Output of a DFT surrogate for known or invented materials.

- Sr(111) on ZnO(11−20) (wurtzite structure): ML-r²SCAN+rVV10 with HSE06 band edges n-SBH -0.38 eV
- Ir (001)/SrSnO3 (001): ML-r²SCAN+rVV10 with HSE06 band edges n-SBH 0.68 eV
- Cu(001) on ZrO2(110) (polar orthorhombic hafnia structure): ML-r²SCAN+rVV10 with HSE06 band edges n-SBH 2.14 eV
- Ir(001) on BaO(110) (rock salt structure): ML-r²SCAN+rVV10 with HSE06 band edges n-SBH 1.04 eV
- Cu(001) on In2O3(110) (bixbyite structure): ML-r²SCAN+rVV10 with HSE06 band edges n-SBH -0.06 eV
- Pt (001)/PbF2 (111): ML-r²SCAN+rVV10 with HSE06 band edges n-SBH 3.21 eV
- CuZn (110)/BeAl2O4 (101): ML-r²SCAN+rVV10 with HSE06 band edges n-SBH 4.48 eV
- Sn (100)/LaGaO3 (010): ML-r²SCAN+rVV10 with HSE06 band edges n-SBH 2.51 eV
- K (110)/MgF2 (110): ML-r²SCAN+rVV10 with HSE06 band edges n-SBH 1.26 eV
- Ta (110)/CdF2 (110): ML-r²SCAN+rVV10 with HSE06 band edges n-SBH -0.02 eV
- Mo (110)/Na2O (110): ML-r²SCAN+rVV10 with HSE06 band edges n-SBH 0.11 eV
- Cu(111) on KBr(001) (rock salt structure): ML-r²SCAN+rVV10 with HSE06 band edges n-SBH 2.43 eV
- Sn (100)/LaGaO3 (100): ML-r²SCAN+rVV10 with HSE06 band edges n-SBH 1.71 eV
- TiAl (101)/CaWO4 (112): ML-r²SCAN+rVV10 with HSE06 band edges n-SBH 0.96 eV
- Ce (001)/TiO2-ended BaTiO3 (001): ML-r²SCAN+rVV10 with HSE06 band edges n-SBH -0.20 eV
- Tl (0001)/Y2O3 (110): ML-r²SCAN+rVV10 with HSE06 band edges n-SBH 2.30 eV
- Be (0001)/CeO2 (111): ML-r²SCAN+rVV10 with HSE06 band edges n-SBH 0.77 eV
- CoAl(110) on SrO(110) (rock salt structure): ML-r²SCAN+rVV10 with HSE06 band edges n-SBH 1.53 eV
- CuAu(101) on Bi2O3(010) (bismite structure): ML-r²SCAN+rVV10 with HSE06 band edges n-SBH 1.41 eV
- Re (0001)/Si-ended La2SiO5 (010): ML-r²SCAN+rVV10 with HSE06 band edges n-SBH 2.16 eV
- Au (111)/YPO4 (100): ML-r²SCAN+rVV10 with HSE06 band edges n-SBH 4.29 eV
- Co (0001)/CaTiO3 (100): ML-r²SCAN+rVV10 with HSE06 band edges n-SBH 0.17 eV
- CoAl (110)/LaInO3 (100): ML-r²SCAN+rVV10 with HSE06 band edges n-SBH 1.22 eV
- Rh (001)/K-ended KMgF3 (001): ML-r²SCAN+rVV10 with HSE06 band edges n-SBH 5.71 eV
- Os (0001)/rutile-structured GeO2 (100): ML-r²SCAN+rVV10 with HSE06 band edges n-SBH 0.76 eV
- Nb (110)/BaWO4 (101): ML-r²SCAN+rVV10 with HSE06 band edges n-SBH 1.28 eV
- Co(0001) on SiC(10−10) (4H structure): ML-r²SCAN+rVV10 with HSE06 band edges n-SBH 1.64 eV
- Li (110)/Ca-ended CaZrO3 (010): ML-r²SCAN+rVV10 with HSE06 band edges n-SBH 1.04 eV
- Pd(001) on KCl(110) (rock salt structure): ML-r²SCAN+rVV10 with HSE06 band edges n-SBH 2.85 eV
- CoAl (110)/Nb2O5 (111): ML-r²SCAN+rVV10 with HSE06 band edges n-SBH 0.44 eV
- Al (111)/YPO4 (100): ML-r²SCAN+rVV10 with HSE06 band edges n-SBH 2.91 eV
- Ag (111)/YF3 (010): ML-r²SCAN+rVV10 with HSE06 band edges n-SBH 3.78 eV